Rough figures, taken from calculations and perturbed at random

Q: What does approximate HSE06 give for the Hf_Zr-Ta_Zr pair in baddeleyite (ZrO2)?
A: The binding energy (positive if they attract) (between neutral defects) is -0.03 eV.

Q: What does approximate HSE06 give for the first-neighbour pair formed by the Si-on-Al substitution and a single Y atom replacing Al in w-AlN?
A: The (+1/0) level measured from the valence band maximum is 5.74 eV.

Task: estimate the approximate HSE06 result for the Be_C-Si_C complex in C (Fd-3m).
Answer: Fermi-level-dependent binding energy at mid-gap 0.69 eV

Q: What does approximate HSE06 give for magnesium at a silicon site paired with substitutional titanium on the silicon sublattice in β-Si3N4 (remark: some electrons of Mg_Si–Ti_Si(-3) may be the host's own)?
A: The binding energy (positive if they attract) (Mg_Si(-2) + Ti_Si(-1) → Mg_Si–Ti_Si(-3)) is -1.04 eV.

Task: estimate the approximate r2SCAN result for interstitial H atoms in the +1 charge state in ZrSiO4 (zircon-type).
Answer: energy barrier for diffusion (excluding formation) (along [0 0 1]) 0.63 eV

Task: estimate the approximate r2SCAN result for migration of interstitial cobalt in Al2O3 (C2/m) (θ-phase, charge 0, unpaired electrons: 1).
Answer: activation energy for migration (along [0 1 0]) 0.88 eV

Q: What does approximate HSE06 give for the Hf_Si-K_i complex in α-quartz SiO2 (remark: the host may rearrange around Hf_Si–K_i(-1))?
A: The transition level above valence band (+1/-1) is 7.03 eV.

Task: estimate the approximate HSE06 result for interstitial O next to interstitial O in 4H-SiC (P63mc).
Answer: energy lowering upon pairing, O_i(0) + O_i(0) → O_i–O_i(0) 1.26 eV

Q: What does approximate HSE06 give for the nearest-neighbour pair of La substituting for Hf and the Li interstitial in m-HfO2 (remark: some electrons of La_Hf–Li_i(-1) may be the host's own)?
A: The 0/-1 level, VBM-referenced is 5.98 eV.

Task: estimate the approximate HSE06 result for the C_O-In_Ga complex in β-Ga2O3.
Answer: binding energy when E_F lies at the conduction band's bottom -0.01 eV

Q: What does approximate HSE06 give for C replacing an O atom next to a H interstitial in Hf0.5Zr0.5O2 in hafnia's polar orthorhombic form, with Hf and Zr in alternate (001) planes?
A: The +1/-1 ionization level above the VBM is 2.61 eV.

Task: estimate the approximate r2SCAN result for interstitially diffusing Cu, q = +1 in wurtzite GaN.
Answer: hopping barrier for long-range diffusion (within the (0 0 1) plane) 0.61 eV

Task: estimate the approximate HSE06 result for Ga on the P site in zinc-blende InP.
Answer: energy of the -1/-2 transition below the conduction band bottom 0.17 eV

Q: What does approximate HSE06 give for Ag on Si's site next to interstitial H in Si-I?
A: The transition level above valence band (0/-1) is 0.86 eV.

Task: estimate the approximate HSE06 result for a copper atom occupying a zinc site next to gallium at a zinc site in B4 ZnO.
Answer: defect-pair binding energy for Cu_Zn(0) + Ga_Zn(+1) → Cu_Zn–Ga_Zn(+1) 0.23 eV

Q: What does approximate HSE06 give for the C_B-S_N pair in cubic BN (remark: C_B–S_N can rearrange into a lower defect)?
A: The ε(+2/+1) − E_V is 4.06 eV.